Neural-network predictions for materials that may not exist (not first-principles results).

tetragonal LuCo12 (I4/mmm, No. 139); ML-DFT-r2SCAN; ε″ (interband, 3 eV): 16
TaMnCo2 (I41/acd); ML-DFT-r2SCAN; ε″ (interband, 1.5 eV): 24
triclinic Ti12InSiN4O4 (P1, No. 1); ML-DFT-r2SCAN; crystallographic density Dx: 5.3 g/cm3
Hf2Ni2B (P4/mbm); ML-DFT-r2SCAN; bulk modulus (K): 185 GPa
Y8MnSi2B7 (P2/m); ML-DFT-r2SCAN; Poisson ratio: 0.20
tetragonal Co16Cu5S6O48 (I-4, No. 82); ML-r2SCAN+U; magnetisation μ0M: 0.11 T
triclinic Si8H9NOS (P-1, No. 2); ML-r2SCAN+rVV10; elastic modulus c12: 10 GPa
orthorhombic BeSiS3 (C222, No. 21); ML-DFT-HSE06; optical index n: 2.2